Within ML-DFT-HSE06, a-S53Se31Sb16 (remark: a learned potential made the glass) is found to have an estimated band gap (tail states excluded) of 2.0 eV. Within ML-DFT-HSE06, amorphous As54Al40Ti6 oxynitride with 9% N (remark: a learned potential made the glass) is found to have an estimated Eg including tail states of 3.9 eV. Within ML-DFT-r2SCAN, a-Al2O3-SiO2-Ta2O5 (molar ratio 54.5:37.4:8.1) (remark: a learned potential made the glass) is found to have an estimated Eg including tail states of 4.1 eV. a-Ga0.88Ta0.12O1.1N0.35 was studied in ML-DFT-HSE06 (remark: a learned potential made the glass), where its estimated Eg including tail states equals 3.5 eV. amorphous Al42Si35Y23 oxide was studied in ML-DFT-HSE06 (remark: a learned potential made the glass), where its estimated Eg including tail states equals 5.6 eV. Within ML-DFT-r2SCAN, a-SiO2-La2O3-TiO2 (molar ratio 70.4:25.8:3.8) (remark: a learned potential made the glass) is found to have an estimated Eg including tail states of 4.1 eV. a-Te38Sr27Se25Ga10 was studied in ML-r2SCAN+D3 (remark: a learned potential made the glass), where its estimated band gap (tail states excluded) equals 1.7 eV. Within ML-DFT-r2SCAN, a-SiO2-TiO2-Sc2O3 (molar ratio 51.1:40.2:8.7) (remark: a learned potential made the glass) is found to have an estimated Eg including tail states of 3.2 eV. amorphous Ge18Sb25Si12Se45 was studied in ML-r2SCAN+D3 (remark: a learned potential made the glass), where its estimated band gap (tail states excluded) equals 1.4 eV. Within ML-DFT-r2SCAN, amorphous La69Ta21As10 oxide (remark: a learned potential made the glass) is found to have an estimated Eg including tail states of 3.9 eV. Within ML-DFT-HSE06, a-Se32Sb29Te20Ge19 (remark: a learned potential made the glass) is found to have an estimated band gap (tail states excluded) of 1.5 eV. Within ML-r2SCAN+D3, amorphous As37Si16S47 (remark: a learned potential made the glass) is found to have an estimated band gap (tail states excluded) of 2.1 eV. Within ML-DFT-HSE06, a-Se45Ge31Sb17Ga7 (remark: a learned potential made the glass) is found to have an estimated band gap (tail states excluded) of 1.6 eV. Within ML-DFT-HSE06, amorphous Si53Sr31Mg16 oxide (remark: a learned potential made the glass) is found to have an estimated Eg including tail states of 5.4 eV. Within ML-DFT-r2SCAN, a-GeO2-Ta2O5 (molar ratio 75.8:24.2) (remark: a learned potential made the glass) is found to have an estimated Eg including tail states of 3.9 eV. a-SiO2-MgO-Y2O3 (molar ratio 64.6:31.2:4.2) was studied in ML-DFT-r2SCAN (remark: a learned potential made the glass), where its estimated Eg including tail states equals 4.5 eV. Within ML-DFT-HSE06, amorphous As20Ge18Se53Te9 (remark: a learned potential made the glass) is found to have an estimated band gap (tail states excluded) of 2.1 eV. Within ML-DFT-r2SCAN, a-SiO2-MgO-TiO2 (molar ratio 47:30:23) (remark: a learned potential made the glass) is found to have an estimated Eg including tail states of 3.2 eV. amorphous Ge77Y12Sc11 oxynitride with 31% N was studied in ML-DFT-HSE06 (remark: a learned potential made the glass), where its estimated Eg including tail states equals 3.7 eV. Within ML-DFT-HSE06, a-Se43Te39Ge18 (remark: a learned potential made the glass) is found to have an estimated band gap (tail states excluded) of 1.7 eV. Within ML-DFT-r2SCAN, a-Si0.68Al0.21Ti0.11O0.97N0.62 (remark: a learned potential made the glass) is found to have an estimated Eg including tail states of 2.0 eV. Within ML-DFT-HSE06, a-Te44As24Ge20Si12 (remark: a learned potential made the glass) is found to have an estimated band gap (tail states excluded) of 1.4 eV. Within ML-DFT-HSE06, amorphous Sb22Si3Se75 (remark: a learned potential made the glass) is found to have an estimated band gap (tail states excluded) of 1.5 eV. a-MgO-Al2O3-SiO2 (molar ratio 57.5:25:17.5) was studied in ML-DFT-r2SCAN (remark: a learned potential made the glass), where its estimated Eg including tail states equals 3.9 eV.